Estimated by a model fitted to DFT

crystal	functional	remark	work of separation [J/m²]
film of KBr(110) on AlTaO4(010)	estimated r²SCAN+rVV10	-	0.53
film of LuPO4(100) on BaAu2P4(011)	estimated r²SCAN+rVV10	-	0.8
film of Nb3Ge(111) on ε-GaSe(0001)	estimated r²SCAN+rVV10	this method failed a lab check: work of separation	1.4
Pt(001) bonded to GeO2(0001) (quartz structure)	estimated r²SCAN+rVV10	this method failed a lab check: a work of adhesion's change between two substrates	0.44